Rough figures, taken from calculations and perturbed at random

The 1NN complex of Zn substituting for Si with a single P atom replacing Si in diamond cubic Si [Fd-3m] was studied in approximate HSE06, where its position of the 0/-1 level above the VBM equals 0.58 eV.
Within approximate HSE06, a complex of C occupying one O site and one C atom in place of a host O atom at nearest-neighbour separation in HfZrO4 [Pc] (an ordered alloy) (remark: a level of C_O–C_O may be missing) is found to have a 0/-2 thermodynamic level (from VBM) of 4.16 eV.